ML estimates for real and hypothetical materials (not first-principles results).

LiNH2SO3 (Pca21), N vacancy, in the growth that favours it most
functional: ML-r2SCAN with HSE06 band edges
remark: further charges may be stable
defect formation enthalpy with the Fermi energy at midgap: 2.12 eV

SrAu2O2 (I41/amd), O vacancy, in the growth that favours it most
functional: ML-r2SCAN+rVV10 with HSE06 band edges
remark: further charges may be stable
defect formation enthalpy with the Fermi energy at midgap: 2.00 eV

Mg2P2Se6 (R-3), F-for-Se substitution, in the growth that favours it most
functional: ML-r2SCAN+rVV10 with HSE06 band edges
remark: further charges may be stable
defect formation enthalpy with the Fermi energy at midgap: 1.11 eV

AlSb (aluminum antimonide) (P63mc), Fe-for-Al substitution
functional: an ML model of the study of a defect (r2SCAN, against HSE06's band edges)
remark: further charges may be stable
defect formation energy at mid-gap under the most favorable growth conditions: 1.33 eV